Estimates, from a fitted model

Columns: ML-estimated band gap [eV]; ML-estimated high-frequency dielectric constant; ML-estimated mean atomic volume [Å³]; ML-estimated enthalpy of formation from the elements [eV per atom]
MgTeO$_2$ is 2.44, 4.92, 15.09, -1.89
rhombohedral LuNaSe$_2$ (R-3m) is 3.21, 5.4, 24.6, -1.87
SnZn$_2$S$_4$ is 2.59, 5.5, 22.3, -0.79
Ni$_{0.99}$Mn$_{0.01}$O is 3.76, 5.4, 9.09, -1.26
Ag$_8$SiSe$_6$ is 1.09, 8.3, 21.9, -0.23
P$_8$Mn$_3$CoO$_{16}$ is 3.85, 3.00, 13.37, -2.08
In$_3$ErTeO$_8$ is 3.51, 4.27, 13.01, -2.11
Cs$_2$Cd$_{0.3}$Hg$_{5.7}$S$_7$ is 1.66, 5.9, 27.6, -0.55
orthorhombic Hg$_3$K$_2$Te$_4$ (Ibam) is 1.58, 7.5, 34.1, -0.54
GaGd$_3$S$_6$ is 2.77, 6.4, 22.4, -1.99
Ca$_{3.92}$Sr$_{0.08}$GdB$_3$O$_{10}$ is 6.07, 3.05, 12.53, -3.29
S$_{0.1}$Te$_{0.9}$ is 0.54, 21.6, 32.4, -0.01
Sr$_{0.15}$Ti$_2$Ca$_{2.85}$Si$_3$O$_{12}$ is 1.73, 3.33, 11.15, -3.36
P$_2$S$_3$ is 3.11, 5.7, 23.1, -0.25
InPb6BrO7 is 2.62, 5.4, 20.0, -1.26
GdSrClO$_2$ is 5.43, 3.67, 18.61, -3.39